Surrogate-model predictions

HfSiS(001) [P4/nmm]/TaC(100) [Fm-3m] interface / ML-estimated r²SCAN+rVV10 / work of interfacial separation: 0.76 J/m^2
Fd-3m LaMg2(110) on Fd-3m C(110) / ML-estimated r²SCAN+rVV10 (remark: this method failed a lab check: work of separation) / work of interfacial separation: 3.55 J/m^2
LaSn3(110) [Pm-3m]/Ni3Se2(01-12) [R32] interface / ML-estimated r²SCAN+rVV10 / work of interfacial separation: 1.59 J/m^2
TaB(001) [Cmcm]/ZrB2(10-11) [P6/mmm] interface / ML-estimated r²SCAN+rVV10 / work of interfacial separation: 7.14 J/m^2
Pm-3m ErMg(110) on I-4 Ti3Ge(110) / ML-estimated r²SCAN+rVV10 / work of interfacial separation: 2.51 J/m^2
I41/amd SrCu2O2(100) on P-3m1 MgI2(0001) / ML-estimated r²SCAN+rVV10 / work of interfacial separation: 0.37 J/m^2
P6/mmm LaZn5(0001) on Pm-3m TmIn3(100) / ML-estimated r²SCAN+rVV10 / work of interfacial separation: 2.13 J/m^2
film of Fe(110) on InTaO4(−111) / ML-estimated r²SCAN+rVV10 (remark: this method failed a lab check: a work of adhesion's change between two substrates) / work of separation (WoS): 1.72 J/m^2
MgCu2(111) [Fd-3m]/Mg2Sn(111) [Fm-3m] interface / ML-estimated r²SCAN+rVV10 (remark: this method failed a lab check: work of separation) / work of interfacial separation: 2.27 J/m^2
Fe(100) [Im-3m]/BaNb4O6(001) [P4/mmm] interface / ML-estimated r²SCAN+rVV10 / work of interfacial separation: 3 J/m^2
Ir2P(100) [Fm-3m]/CuBSe2(101) [I-42d] interface / ML-estimated r²SCAN+rVV10 (remark: this method failed a lab check: work of separation) / work of interfacial separation: 2.16 J/m^2
Ce(111) on Si-ended W5Si3(110) (W5Si3 structure) / ML-estimated r²SCAN+rVV10 (remark: this method has passed no lab check, and failed one on pairs that react) / work of separation (WoS): 3.04 J/m^2
TiAl(101) [P4/mmm]/Zr(10-11) [P63/mmc] interface / ML-estimated r²SCAN+rVV10 / work of interfacial separation: 3.47 J/m^2
Pt(111) [Fm-3m]/BaBr2(101) [Pnma] interface / ML-estimated r²SCAN+rVV10 (remark: this method failed a lab check: work of separation) / work of interfacial separation: 0.64 J/m^2
ZrMo2(110) [Fd-3m]/Ba3SnO(110) [Pm-3m] interface / ML-estimated r²SCAN+rVV10 / work of interfacial separation: 1.63 J/m^2
AcH2(111) [Fm-3m]/Cs2PbCl6(111) [Fm-3m] interface / ML-estimated r²SCAN+rVV10 (remark: this method failed a lab check: work of separation) / work of interfacial separation: 2.61 J/m^2